Note: every value here is a machine-learned estimate of the named method's result; none was calculated or measured. Some random noise has been added.

For reference, the ML-estimated r2SCAN+rVV10 interfacial work of separation (both surfaces relaxed, impurity retained by the one that binds it more strongly) for Ir(111) bonded to Pt-ended delafossite-type PtCoO2(0001) with S at a dose of 6.3e14 cm^-2 in between (remark: this method has passed no lab check, and failed one on pairs that react) is 2.2 J/m2.
Note that the ML-estimated r2SCAN work of adhesion (energy per area to part the interface into relaxed surfaces, leaving the impurity where the energy is lower) for a film of Pt(111) on delafossite-type PdCoO2(01-12) with a sheet density of 6.8e14 S atoms per cm² at the interface (remark: not checked against measurements) is 0.4 J/m2.
According to ML-estimated r2SCAN+rVV10, the relaxed interfacial work of separation for the Sb(0001)/wurtzite-type ZnO(10-10) interface with Cl at a coverage of 1.67 ML (remark: this method failed a lab check: a work of adhesion's change between two substrates) equals 0.1 J/m².
According to ML-estimated r2SCAN+rVV10, the relaxed film-substrate work of separation for the NiAl(110)-on-K-ended cubic perovskite-type KMgF3(001) interface carrying an amount of C equivalent to 1/3 ML (remark: this method failed a lab check: a work of adhesion's change between two substrates) equals 0.4 J/m2.
For reference, the ML-estimated r2SCAN interfacial work of separation (both surfaces relaxed, impurity retained by the one that binds it more strongly) for Pt3Sn(111) on rhombohedral trifluoride-type AlF3(01-12) with P at a coverage of 0.90 ML where the two meet (remark: not checked against measurements) is 0.2 J/m².
Density functional theory with ML-estimated r2SCAN puts the impurity-modified work of separation for Au(001) on rutile-type IrO2(110) with H at a dose of 1.4e15 cm^-2 where the two meet (remark: not checked against measurements) at about 0.16 J/m².
According to ML-estimated r2SCAN+rVV10, the work of adhesion (energy per area to part the interface into relaxed surfaces, leaving the impurity where the energy is lower) for the Ag(111)/C40-type VSi2(11-21) stack with 1.9e14 atoms/cm² of B between the layers (remark: this method has passed no lab check, and failed one on pairs that react) equals 2.06 J/m2.
Property: work of separation; system: W(110) on AlF3(01-12) (rhombohedral trifluoride structure) with H at a coverage of 0.80 ML where the two meet (remark: not checked against measurements); ML-estimated r2SCAN value: about 0.1 J/m2.
If ML-estimated r2SCAN+rVV10 is used for the Bi(0001)/Mo-ended MoB2(0001) (rhombohedral MoB2 structure) junction incorporating a sheet density of 1.1e15 Cr atoms per cm² (remark: this method has passed no lab check, and failed one on pairs that react), the resulting relaxed work of adhesion is about 2.5 J/m².
Question: For Pb(111) bonded to Ti-ended Mn5Si3-type Ti5Si3(10-11) with a sheet density of 1.1e15 Si atoms per cm² in between (remark: this method has passed no lab check, and failed one on pairs that react), what is the relaxed work of adhesion in ML-estimated r2SCAN+rVV10? Answer: 1.18 J/m².
The ML-estimated r2SCAN+rVV10 relaxed work of adhesion for a film of W(110) on rock salt-type TaN(001) with Zr at a coverage of 1/4 ML at the interface (remark: this method has passed no lab check, and failed one on pairs that react) is 2.25 J/m2.
For an interface holding 1.1e15 Zr atoms per square centimetre between Re(0001) and tungsten carbide-type MoC(10-10) (remark: this method has passed no lab check, and failed one on pairs that react), the ML-estimated r2SCAN+rVV10 interfacial work of separation is 4.8 J/m².
In the ML-estimated r2SCAN+rVV10 description of the Al(111)/HfO2(101) (tetragonal zirconia structure) interface with 8.9 atoms of Cr per square nanometre (remark: this method failed a lab check: a work of adhesion's change between two substrates), the relaxed film-substrate work of separation is 2.1 J/m2.
